ML estimates:

ML-r2SCAN shifted to the HSE06 gap + spin-orbit coupling run on rhombohedral MgPbLi2Br6 [R3] finished: direct optical absorption onset E_onset at 10 μm⁻¹ = 3.91 eV
ML-r²SCAN run on monoclinic PtSc8P2 [C2/m] finished: interband ε2 at 0.5 eV = 56